Estimates for ideal, clean interfaces

According to ML-predicted r2SCAN+rVV10, a cubic SrPd<sub>2</sub>(110)/cubic GaAs(110) junction (remark: this method failed a lab check: work of separation) has a work of separation of 1.72 J/m². At the ML-predicted r2SCAN+rVV10 level, P63/mmc Os(10-11) on F-43m AlP(110) (remark: this method failed a lab check: work of separation) shows a work of separation of 3.22 J/m². At the ML-predicted r2SCAN+rVV10 level, a rhombohedral MoB<sub>2</sub>(10-14)/cubic ScAl<sub>3</sub>(110) junction shows a work of separation of 3.52 J/m². According to ML-predicted r2SCAN+rVV10, a CrB-type NiB(010)/orthorhombic CrB(111) junction has a work of separation of 3.08 J/m². At the ML-predicted r2SCAN+rVV10 level, Ag(001) deposited on Ta<sub>2</sub>Si(101) (remark: this method has passed no lab check, and failed one on pairs that react) shows a work of separation of 2.49 J/m². According to ML-predicted r2SCAN+rVV10, R-3m Bi(01-12) on P213 RuSi(100) (remark: this method failed a lab check: work of separation) has a work of separation of 1.93 J/m². According to ML-predicted r2SCAN+rVV10, Pm-3m NiAl(110) on R-3m NaYS2(10-14) (remark: this method failed a lab check: work of separation) has a work of separation of 0.76 J/m². According to ML-predicted r2SCAN+rVV10, a cubic HfC(100)/cubic Sr<sub>3</sub>SnO(100) junction has a work of separation of 1.31 J/m². At the ML-predicted r2SCAN+rVV10 level, Pm-3m ErMg(100) on Cmcm ScGe(111) shows a work of separation of 2.2 J/m². According to ML-predicted r2SCAN+rVV10, I4/mmm In(101) on Fd-3m MgAl2O4(111) (remark: this method failed a lab check: work of separation) has a work of separation of 1.91 J/m². According to ML-predicted r2SCAN+rVV10, a NiAs-type RhTe(10-10)/tetragonal V<sub>3</sub>B<sub>2</sub>(100) junction has a work of separation of 3.24 J/m². At the ML-predicted r2SCAN+rVV10 level, Fd-3m MgCu2(100) on F-43m ZnS(110) (remark: this method failed a lab check: work of separation) shows a work of separation of 1.14 J/m². According to ML-predicted r2SCAN+rVV10, a cubic AlAs(110)/tetragonal CuInS<sub>2</sub>(101) junction has a work of separation of 0.97 J/m². According to ML-predicted r2SCAN+rVV10, a L12 ThRh<sub>3</sub>(100)/hexagonal Co(0001) junction has a work of separation of 4.16 J/m². At the ML-predicted r2SCAN+rVV10 level, a tetragonal TiAlN<sub>2</sub>(001) [rock salt (100)]/hexagonal MoN(10-10) junction shows a work of separation of 3.63 J/m². According to ML-predicted r2SCAN+rVV10, a MAX-phase Ti<sub>2</sub>GaN(0001)/β-W(111) junction has a work of separation of 5 J/m².